# Predictions of a model fitted to DFT for real and hypothetical materials (not simulated directly)

## Zr4Co7Ge6 in Im-3m
ML-r2SCAN results
cohesive energy: 5.18 eV/atom

## monoclinic thallium barium vanadium oxide TlBaVO5 in C2/c
ML-r2SCAN results
cohesive energy: 5.10 eV/atom

## HfZnGa in Pnma
ML-r2SCAN results
cohesive energy: 4.01 eV/atom

## Li3Mg7Sn3Ir6 in Fdd2
ML-r2SCAN results
cohesive energy: 4.06 eV/atom

## monoclinic intermetallic Ba8PdZn2In in P2/m
ML-r2SCAN results
cohesive energy: 2.36 eV/atom

## MnRu3Sb2 in Pm
ML-r2SCAN results
cohesive energy: 4.65 eV/atom

## hexagonal sodium uranium hafnium phosphide NaU2Hf4P7 in P63/mmc
ML-r2SCAN results
cohesive energy: 5.61 eV/atom

## hexagonal tin aluminum boride SnAl6B10 in P-6m2
ML-r2SCAN results
cohesive energy: 5.12 eV/atom

## tetragonal scandium hafnium silicide Sc3Hf2Si3 in P4/mmm
ML-r2SCAN results
cohesive energy: 5.56 eV/atom

## tetragonal lead magnesium oxide PbMg2O4 in P4122
ML-r2SCAN+rVV10 results
cohesive energy: 4.73 eV/atom

## tetragonal tantalum silver oxide Ta4Ag2O in I4/mmm
ML-r2SCAN results
cohesive energy: 6.19 eV/atom

## monoclinic Sn17H27C13N5O5 in P21/c
ML-r2SCAN+rVV10 results
cohesive energy: 4.19 eV/atom

## rhombohedral strontium cerium phosphide SrCeP2 in R-3m
ML-r2SCAN results
cohesive energy: 4.66 eV/atom

## BaCeAs2 in R-3m
ML-r2SCAN results
cohesive energy: 4.45 eV/atom

## orthorhombic intermetallic CePtPb2 in Cmcm
ML-r2SCAN results
cohesive energy: 4.43 eV/atom

## tetragonal Sr2Ge2Se in P4/mbm
ML-r2SCAN results
cohesive energy: 3.86 eV/atom

## tetragonal intermetallic Mg2La8Ga in P4/mmm
ML-r2SCAN results
cohesive energy: 3.50 eV/atom

## hexagonal rhenium osmium nitride Re4OsN in P-6m2
ML-r2SCAN results
cohesive energy: 7.39 eV/atom

## monoclinic aluminum rhodium germanide Al6Rh2Ge in C2/m
ML-r2SCAN results
cohesive energy: 4.48 eV/atom

## orthorhombic RbHBrCl in Ima2
ML-r2SCAN+rVV10 results
cohesive energy: 2.80 eV/atom

## V3MoP6Pt in P63/mmc
ML-r2SCAN results
cohesive energy: 4.84 eV/atom

## tetragonal Ba2PbSiO6 in P4mm
ML-r2SCAN results
cohesive energy: 5.32 eV/atom

## triclinic C11H14ClN3O3S in P-1
ML-r2SCAN+rVV10 results
cohesive energy: 4.64 eV/atom

## tetragonal magnesium zinc cadmium selenide Mg2ZnCdSe4 in I-4
ML-r2SCAN+rVV10 results
cohesive energy: 3.27 eV/atom

## hexagonal PoPd6Sb4 in P-6m2
ML-r2SCAN results
cohesive energy: 3.66 eV/atom

## Ca2Hf4TiZrN8 in I4/mmm
ML-r2SCAN results
cohesive energy: 6.73 eV/atom

## monoclinic intermetallic Au6Zn2In in C2/m
ML-r2SCAN results
cohesive energy: 2.99 eV/atom

## cubic HfNH in F-43m
ML-r2SCAN results
cohesive energy: 5.79 eV/atom

## BaCaMg4In2Ga2N8 in P-1
ML-r2SCAN+rVV10 results
cohesive energy: 4.17 eV/atom

## tetragonal MgGa2GeN4 in I-42m
ML-r2SCAN+rVV10 results
cohesive energy: 4.62 eV/atom

## rhombohedral intermetallic BaRhCo2In4 in R-3m
ML-r2SCAN results
cohesive energy: 3.50 eV/atom

## MgZr10MoN12O2 in Imm2
ML-r2SCAN results
cohesive energy: 6.84 eV/atom